Surrogate-model predictions for known or invented materials:

We ran an ML model of a dielectric-dependent hybrid with spin–orbit coupling on the La0.5Y0.5Al0.5In0.5O3–KSbO3 heterointerface, pseudomorphic on LaGaO3(001) (remark: this method failed a lab check) and found that its hole barrier from the first layer into the second is 0.23 eV.
We ran an ML model of a dielectric-dependent hybrid with spin–orbit coupling on Ba0.5Sr0.5TiO3/Ba0.5Sr0.5Hf0.25Ti0.75O3 on KNbO3(001) (remark: this method failed a lab check) and found that its hole barrier from the first layer into the second is 0.23 eV.
When the KxAg1−xTaO3 (x = 0.5)–SrxCa1−xSnO3 (x = 0.5) heterointerface, pseudomorphic on KTaO3(001) is calculated with an ML model of a dielectric-dependent hybrid with spin–orbit coupling (remark: this method failed a lab check), the hole barrier from the first layer into the second is 0.83 eV.
When the PbHfO3–NaSbO3 heterointerface, pseudomorphic on LSAT(001) is calculated with an ML model of a dielectric-dependent hybrid with spin–orbit coupling (remark: this method failed a lab check), the hole barrier from the first layer into the second is 1.88 eV.